compound & symmetry & theory & B$_{0}$ [GPa] \\
\hline
Hf$_{14}$TaIn$_{5}$Si$_{7}$Sn & No. 2 & ML-r2SCAN & 124 \\